Calculated results with some random noise added

Q: What does approximate HSE06 give for the Si-Y pair (Si_Hf–Y_Hf) in baddeleyite-type HfO2 (remark: the host may rearrange around Y_Hf(+1))?
A: The complex binding energy for Si_Hf^+ + Y_Hf^+ ⇌ (Si_Hf–Y_Hf)^2+ (isolated defects minus complex) is 0.58 eV.

Q: What does approximate HSE06 give for the Mg-Ta pair (Mg_Hf–Ta_Hf) in monoclinic ordered Hf0.5Zr0.5O2 (Pc, No. 7) (an ordered alloy) (remark: the host may rearrange around Mg_Hf–Ta_Hf(+2); the host may rearrange around Mg_Hf(+1); a lower state of Mg_Hf(+1) may be missing)?
A: The complex binding energy for Mg_Hf^+ + Ta_Hf^+ ⇌ (Mg_Hf–Ta_Hf)^2+ (isolated defects minus complex) is 0.11 eV.

Task: estimate the approximate HSE06 result for an oxygen divacancy (V_O–V_O) in monoclinic ZrO2 (P21/c, No. 14).
Answer: complex binding energy for E_F = E_v + E_g/2 (isolated defects minus complex) -0.53 eV

Q: What does approximate HSE06 give for the C-vacancy pair (C_B–V_B) in h-BN (remark: v_B can rearrange into a lower defect)?
A: The complex binding energy for E_F = E_v + E_g/2 (isolated defects minus complex) is 1.86 eV.